Estimated by a model fitted to DFT

When an extra Cr atom between lattice sites immediately neighbouring the Si_O substitutional defect in α-Al2O3 is calculated with estimated HSE06 (remark: shallow levels aren't counted), the transition level above valence band (+4/+2) is 2.09 eV.

We ran ML-estimated HSE06 on an extra, interstitial Co atom beside substitutional Cl on the O sublattice in rutile SnO2 (remark: shallow levels aren't counted) and found that its thermodynamic charge transition level (+3/+2) from the valence band is 1.62 eV.

We ran ML-estimated HSE06 on substitutional Br on the O site next to H at an interstitial site in cuprite Cu2O (remark: shallow levels aren't counted) and found that its transition level above valence band (0/-1) is 1.64 eV.

When a complex of a single C atom replacing O and F occupying one O site at nearest-neighbour separation in bixbyite Sc2O3 is calculated with ML-predicted HSE06 (remark: shallow levels aren't counted), the +7/+5 charge-state transition energy above the VBM is 1.92 eV.